Approximate values from a learned model for real and hypothetical materials (not calculations)

Calculations on Be3O20Se6Te3 (P3121) with ML-r2SCAN+rVV10 yield an estimated least direct gap of 3.47 eV.